Surrogate-model predictions

With ML-hybrid DFT (HSE06), we obtain for the complex formed by a Re-for-Hf substitution and a Br-for-O substitution in polar orthorhombic HfO₂ (No. 29) an E_b (isolated defects minus complex) for (Br_{O}–Re_{Hf})⁰ formed from Br_{O}⁺ + Re_{Hf}⁻ of 0.89 eV.